1. a-Ta-Hf-Zr-O-N (cation ratio Ta:Hf:Zr = 44:29:27, N/(N+O) = 0.2): ML-r²SCAN+rVV10 (remark: a learned potential made the glass) elastic modulus 137 GPa
2. a-ZnGaO$_x$ (Zn:Ga = 87:13): ML-r²SCAN+rVV10 (remark: a learned potential made the glass) elastic modulus 89 GPa
3. amorphous Sb30Ge5Te65: ML-r²SCAN+rVV10 (remark: a learned potential made the glass) elastic modulus 20.9 GPa
4. a-Sn–Sb–Se (17 at.% Sn, 30 at.% Sb and 53 at.% Se): ML-r²SCAN+rVV10 (remark: a learned potential made the glass) elastic modulus 23.1 GPa
5. amorphous Si60La27Zr13 oxide: ML-r²SCAN+rVV10 (remark: a learned potential made the glass) elastic modulus 76 GPa
6. a-Ta$_{0.57}$Si$_{0.27}$Zr$_{0.1}$Al$_{0.06}$O$_x$: ML-r²SCAN+rVV10 (remark: a learned potential made the glass) elastic modulus 83 GPa
7. amorphous Fe53Y47: ML-DFT (r2SCAN) (remark: a learned potential made the glass; the modulus is about 15% above a fully relaxed glass's) elastic modulus 53 GPa
8. a-Al-Hf-Si-O-N (cation ratio Al:Hf:Si = 45:34:21, N/(N+O) = 0.35): ML-r²SCAN+rVV10 (remark: a learned potential made the glass) elastic modulus 161 GPa
9. a-In$_{0.74}$Sn$_{0.21}$Al$_{0.05}$O$_x$: ML-r²SCAN+rVV10 (remark: a learned potential made the glass) elastic modulus 113 GPa
10. a-Al-Si-O-N (cation ratio Al:Si = 53:47, N/(N+O) = 0.24): ML-r²SCAN+rVV10 (remark: a learned potential made the glass) elastic modulus 144 GPa
11. amorphous Fe79B17Hf4: ML-DFT (r2SCAN) (remark: a learned potential made the glass; the modulus is about 15% above a fully relaxed glass's) elastic modulus 163 GPa
12. amorphous Ge73Zr17Bi10 oxide: ML-r²SCAN+rVV10 (remark: a learned potential made the glass) elastic modulus 55 GPa